Surrogate-model predictions

## Pnma Sr3GeO(100) on F-43m CdS(110)
estimated r2SCAN+rVV10 results
work of separation: 1.62 J/m²

## P42/mnm TaO2(110) on P42/nmc ZrO2(001)
estimated r2SCAN+rVV10 results
remark: this method failed a lab check: work of separation
work of separation: 1.89 J/m²

## I4/mmm NbGa3(101) on P63mc CdBr2(0001) [4H polytype]
estimated r2SCAN+rVV10 results
remark: this method failed a lab check: work of separation
work of separation: 0.29 J/m²

## film of Au(111) on NbSi2(0001)
estimated r2SCAN+rVV10 results
remark: this method has passed no lab check, and failed one on pairs that react
work of separation: 2.68 J/m²